formula & symmetry & case & method & remark & result \\
\hline
La3Mg16Ir4Pd9 & Pm-3m & (111) surface & ML-RPBE & - & E_ads(H) from RPBE -0.64 eV \\
RuBiS & No. 14 & - & ML-r²SCAN & - & shear modulus 80 GPa \\
Ca5Ge3 on SiGe(110) & - & - & ML-r2SCAN with HSE06 band edges & this method failed a lab check & n-type SBH 0.75 eV \\
junction between InₓGa₁₋ₓAs (x = 0.375) and AlₓGa₁₋ₓAs (x = 0.4375), pseudomorphic on GaAs(001) & - & - & ML-HSE06 with spin–orbit coupling & this method failed a lab check & E_v(In₀.₃₇₅Ga₀.₆₂₅As) - E_v(Al₀.₄₃₇₅Ga₀.₅₆₂₅As) 0.40 eV \\
Pd₃Nb(011) surface & No. 59 & - & ML-r²SCAN & - & WF 4.75 eV \\
Pb₃GeF₈ & No. 3 & - & ML-r²SCAN & - & hole eff. mass 3.8 mₑ \\
NbYON₂ & No. 2 & - & ML-r²SCAN & - & average linear thermal expansion coefficient at room temperature 6.5 10⁻⁶/K \\
SrBeFe3As3O14 & C2 & - & ML-HSE06 & - & clamped-ion dielectric permittivity ε(∞) 3.53 \\
junction between CdₓMg₁₋ₓSe (x = 0.4375) and GaAs₁₋ₓSbₓ (x = 0.4375), pseudomorphic on GaSb(110) & - & - & ML-HSE06 with spin–orbit coupling & this method failed a lab check & E_v(Cd₀.₄₃₇₅Mg₀.₅₆₂₅Se) - E_v(GaAs₀.₅₆₂₅Sb₀.₄₃₇₅) -1.78 eV \\
GdVO4 & C2/m & (010) surface, from the bulk band edges & ML-HSE06 & - & VBM depth below vacuum 7.92 eV \\
monolayer ZrS3 on Td-MoTe2 & - & - & ML-r2SCAN+rVV10 & - & rigid work of separation 0.29 J/m^2 \\
junction between ZnS and In₀.₅Al₀.₂₅Ga₀.₂₅As, pseudomorphic on AlSb(001) & - & - & ML-HSE06 with spin–orbit coupling & this method failed a lab check & E_c(In₀.₅Al₀.₂₅Ga₀.₂₅As) - E_c(ZnS) -0.24 eV \\
monolayer PdS2 on ZrSiSe & - & - & ML-r2SCAN+rVV10 with HSE06 band edges & this method failed a lab check & n-type SBH 0.92 eV \\
1L-GeS contacted by TaS₂ & - & - & ML-r2SCAN+rVV10 with HSE06 band edges & this method failed a lab check & n-type SBH 2.23 eV \\
GaCrTi₂(110) surface & No. 123 & - & ML-r²SCAN & - & WF 4.50 eV \\
Mn2CoSi2B2Pd & P-6m2 & - & ML-r²SCAN & - & shear modulus 95 GPa \\
V2Co & P-3m1 & (01-11) surface & ML-r²SCAN & - & WF 4.51 eV \\
Al₂GaCu₃Se₆ & No. 5 & silicon incorporated on the aluminum sublattice, growth conditions giving the lowest defect formation energy & ML-r2SCAN with HSE06 band edges & further charges may be stable & defect formation energy E^f for a mid-gap Fermi level 0.75 eV \\
Mg₂BO₃F & No. 62 & silicon incorporated on the boron sublattice & ML-r2SCAN with HSE06 band edges & further charges may be stable & trap level E_t − E_v (0/+) 3.43 eV \\
CrCe₆Si₂S₁₄ & No. 1 & - & ML-r²SCAN & - & high-frequency dielectric constant ε_∞ (r2SCAN) 6.96 \\
rhombohedral BaTiO₃(11-20) on a Na₂Te(110) substrate & - & - & ML-r2SCAN+rVV10 with HSE06 band edges & - & E_v(BaTiO₃) - E_v(Na₂Te) -2.04 eV \\
Al₂Te₂BrCl & No. 8 & - & ML-r2SCAN+rVV10 & - & hole eff. mass 0.79 mₑ \\
In0.3125Al0.25Ga0.4375P/GaP0.5625Sb0.4375 on GaAs(001) & - & - & ML-HSE06 with spin–orbit coupling & this method failed a lab check & E_v(In₀.₃₁₂₅Al₀.₂₅Ga₀.₄₃₇₅P) - E_v(GaP₀.₅₆₂₅Sb₀.₄₃₇₅) -0.88 eV \\
Ru(0001)/SiO₂(0001) (quartz structure) & - & - & ML-r2SCAN+rVV10 with HSE06 band edges & - & n-type SBH 2.70 eV \\
amorphous Nb72Fe19Cu9 & - & - & ML-r²SCAN & a learned potential made the glass & mass density ρ_m 8.32 g cm⁻³ \\
SrSb₂O₆(11-20) with an Y₂MoO₆(100) overlayer & - & - & ML-r2SCAN+rVV10 & this method failed a lab check & interfacial work of separation 1.57 J/m^2 \\
Hf₃AlN(021) contact on La₂Hf₂O₇(110) & - & - & ML-r2SCAN+rVV10 with HSE06 band edges & this method failed a lab check & n-type SBH 1.65 eV \\
hexagonal close-packed Os & - & isolated Ru solute atom & ML-r²SCAN & - & solution enthalpy referenced to the pure solute element 0.17 eV \\
Y₃SbO₇ & No. 137 & temperature: 300 K & ML-r2SCAN+rVV10 & - & isotopically pure κ_ph 2.51 W/m-K \\
glassy Ge₃₅Sb₁₅S₅₀ & - & - & ML-r2SCAN+D3 & a learned potential made the glass & form. energy -0.15 eV atom⁻¹ \\
Mg₃B₂N₄ & No. 111 & - & ML-r²SCAN & - & formation energy from the elements -0.94 eV atom⁻¹ \\
SnMg₇Te₈ & No. 216 & tin-on-magnesium antisite defect, growth conditions giving the lowest defect formation energy & ML-r2SCAN with HSE06 band edges & further charges may be stable & defect formation energy E^f for a mid-gap Fermi level 0.71 eV \\